Crystal & Space group & Method & Remark & Result \\
\hline
amorphous V81Si13Mg6 oxide & - & ML-r²SCAN & a learned potential made the glass & estimated electronic gap counting tail states 2.55 eV \\
a-N₀.₆Hf₀.₄O₂.₃/InP heterojunction & - & ML-r2SCAN with hybrid band edges & a learned potential made the glass; this method failed a lab check & ΔEc (N₀.₆Hf₀.₄O₂.₃ relative to InP) 2.48 eV \\
a-SiO₂-P₂O₅-Nb₂O₅-Y₂O₃ (molar ratio 80.2:10.2:6.6:3) & - & ML-r2SCAN with HSE06's shift & a learned potential made the glass; this method failed a lab check & estimated optical band gap Eg from the Tauc plot 4.88 eV \\
Ca₂LuTaO₆ & R3̄m, rhombohedral & ML-PBE0 & - & formation enthalpy -3.17 eV/atom \\